These calculated values have been blurred a little, so none is exact.

Density functional theory with approximate r2SCAN puts the lowest total energy found for defects 4.01 Å apart minus that of the nearest pair in the +1 charge state for the indium–sulfur complex (In_Ge–S_Ge) in diamond-cubic Ge at 0.6 eV.
Question: For the aluminum–tungsten complex (Al_Hf–W_Hf) in ordered Hf0.5Zr0.5O2 (Pc, no. 7, alloy in an ordered configuration), what is the pair binding energy (Al_Hf′ + W_Hf•• ⇌ (Al_Hf–W_Hf)•, positive means attraction) in approximate r2SCAN? Answer: 0.6 eV.
For the carbon–carbon complex (C_N–C_N) in sinoite (Si2N2O), the approximate HSE06 pair binding energy (E_F = E_v + E_g/2, positive means attraction) is -0.58 eV.
Checked the approximate r2SCAN average segregation energy per defect for the Rh Σ19(331) GB with F substituting for Rh at the open site and got about -2.54 eV.
The predicted energy of the highest saddle point for an impurity jump for As migration by the vacancy mechanism in ZnTe (F-43m, zinc-blende, on Te's site, paired with a vacancy of Te, charge -1), using approximate r2SCAN, is 2.24 eV.
[approximate r2SCAN] The (0/-) thermodynamic transition level above the valence band edge for the phosphorus–sulfur complex (P_C–S_C) in 4H-SiC (P63mc, no. 186) (remark: at or just beyond a band edge in HSE06) is about 2.32 eV.
For reference, the approximate r2SCAN pair binding energy (Ga_Al× + Cu_i′ ⇌ (Ga_Al–Cu_i)′, positive means attraction) for the gallium–copper complex (Ga_Al–Cu_i) in alpha-Al2O3 (R-3c, no. 167) (remark: the host may rearrange around Ga_Al–Cu_i(-1); the host may rearrange around Cu_i(-1)) is about 1.63 eV.
What does approximate r2SCAN give for the energy of segregation to the interface from within Si0.5Ge0.5 of C in place of Ge or Si at the interface of Si0.5Ge0.5 on Si(110) (0.6×10¹⁴ per cm²) (remark: the alloy is an ordered stand-in)? about -0.11 eV.
As for Se substituting for Si in the amorphous Ti0.50(Si,Ge)0.50 contact film on Si0.5Ge0.5 (site 2 with 2 Ti, 1 Ge and 2 Si neighbors, wide sample 1), the segregation energy E_seg from the bulk with approximate r²SCAN (VASP, relaxed) comes out at about -2.04 eV.
The predicted segregation energy E_seg from the bulk for S for Si in plane 5 (site 4, with 4 Si as neighbours) at a contact of amorphous Ti0.50Si0.50 on Si, sample 1, using approximate r²SCAN (Ansatz, unrelaxed), is -0.2 eV.
Checked the approximate HSE06 (2-/3-) thermodynamic transition level below the conduction band edge for the silicon–vacancy complex (Si_As–V_Ga) in cubic GaAs (remark: Si_As–v_Ga can rearrange into a lower defect) and got about 0.5 eV.
Based on approximate r²SCAN (VASP, relaxed), the segregation energy E_seg from the bulk for wide sample 3 of an amorphous Ti0.50Si0.50 contact on Si with Al at interstitial site 1 of the film (neighbours: 2 Ti, 6 Si) is estimated at about -0.73 eV.
As for the vacancy–vacancy complex (V_O–V_Zr) in zircon (ZrSiO4), the metastable (0/-) thermodynamic transition level below the conduction band edge with approximate HSE06 comes out at 4.11 eV.
Applied to YIr2(110) deposited on AlSb(110) (remark: this method failed a lab check: a barrier's change between two metals on one substrate), approximate r²SCAN+rVV10 with HSE06 band edges gives the p-type barrier height as 0.2 eV.
